Machine-learning estimates for possibly hypothetical materials (not first-principles results)

We ran ML-HSE06+SOC on InAs0.9375P0.0625/In0.4375Al0.4375Ga0.125As on In0.5625Al0.4375As(001) (remark: this method failed a lab check) and found that its E$_v$(InAs$_{0.9375}$P$_{0.0625}$) - E$_v$(In$_{0.4375}$Al$_{0.4375}$Ga$_{0.125}$As) is 0.3 eV. When amorphous hafnium niobium yttrium oxide (Hf$_{0.59}$Nb$_{0.31}$Y$_{0.1}$O$_{2.105}$) is calculated with ML-r2SCAN with HSE06's shift (remark: a learned potential made the glass; this method failed a lab check), the estimated optical band gap E$_g$ from the Tauc plot is 4.4 eV.